Approximate values: calculated results with some random noise added.

In approximate DFT (r2SCAN), the pair binding energy (energy cost of separating the pair) for (Zn_Ga-Zr_Ga) (q = +1) formed from Zn_Ga (q = 0) + Zr_Ga (q = +1) associated with the Zn-Zr pair (Zn_Ga–Zr_Ga) in β-gallia is 0.6 eV.
For the pair binding energy (energy cost of separating the pair) for (Zn_Al-Zr_Al) (q = 0) formed from Zn_Al (q = -1) + Zr_Al (q = +1) for the Zn-Zr pair (Zn_Al–Zr_Al) in α-aluminium oxide, the approximate PBE0 value is 0.7 eV.
For the pair binding energy (energy cost of separating the pair) for (S_O-Si_Zn) (q = +2) formed from S_O (q = 0) + Si_Zn (q = +2) for the S-Si pair (S_O–Si_Zn) in B4 zinc(II) oxide, the approximate PBE0 value is -0.60 eV.
For Al on Si's site next to N on C's site in 4H-SiC (P63mc), approximate DFT (r2SCAN) gives the pair binding energy (energy cost of separating the pair) for (Al_Si-N_C) (q = 0) formed from Al_Si (q = -1) + N_C (q = +1) as 1.0 eV.
Density functional theory with approximate hybrid DFT (HSE06) puts the pair binding energy (energy cost of separating the pair) for (C_O-Zn_Ga) (q = +5) formed from C_O (q = +4) + Zn_Ga (q = +1) for the C-Zn pair (C_O–Zn_Ga) in monoclinic gallia (remark: the host may rearrange around C_O–Zn_Ga(+5); C_O–Zn_Ga(+5) may not be converged) at 3.87 eV.
For the pair binding energy (energy cost of separating the pair) for (Ca_Zr-Cl_O) (q = +1) formed from Ca_Zr (q = 0) + Cl_O (q = +1) of the Ca-Cl pair (Ca_Zr–Cl_O) in m-zirconium oxide (remark: the host may rearrange around Ca_Zr–Cl_O(+1); the host may rearrange around Ca_Zr(0)), approximate DFT (r2SCAN) yields 0.9 eV.
Property: pair binding energy (energy cost of separating the pair) for (V_O-Hᵢ) (q = +1) formed from V_O (q = 0) + Hᵢ (q = +1); system: the vacancy-H pair (V_O–Hᵢ) in tetragonal stannous oxide (remark: the atom fills the vacancy); approximate DFT (r2SCAN) value: 1.40 eV.
